compound	space group	theory	ωp,max [eV]
tetragonal Sn4Co2ZnAl	P4/mmm, #123	ML-DFT (r2SCAN)	4.2